# ML estimates for known or invented materials (not calculations)

ML-r2SCAN run on BiCsO8Se2 (No. 148) finished: basal-plane hole effective mass = 7.3 m0
ML-r2SCAN run on Ag2BeS2 (No. 164) finished: Fröhlich α (holes) = 1.56